Surrogate-model predictions for possibly hypothetical materials (not calculations).

Q: What does ML-r²SCAN give for YMnFe2Cu3 (Pmmn)?
A: The estimated Eg is 0.0 eV.

Q: What does ML-r²SCAN give for NaGeN (P4/nmm)?
A: The estimated Eg is 0.2 eV.

Q: What does ML-r²SCAN give for Y10Al15In8Ga12Rh5 (Cmmm)?
A: The estimated Eg is 0.0 eV.

Task: estimate the ML-r2SCAN+U result for Ti3O4 (Pmmm).
Answer: estimated Eg 0.0 eV

Task: estimate the ML-r²SCAN result for Pd2Pt3Al2 (Ibam).
Answer: estimated Eg 0.0 eV

Q: What does ML-r2SCAN+U give for Lu2V2O7 (P1)?
A: The estimated Eg is 0.6 eV.

Q: What does ML-r2SCAN+rVV10 give for Cs6KTlS4 (Cccm)?
A: The estimated Eg is 1.9 eV.

Q: What does ML-r²SCAN give for Li4CoFeS4 (Pc)?
A: The estimated Eg is 0.6 eV.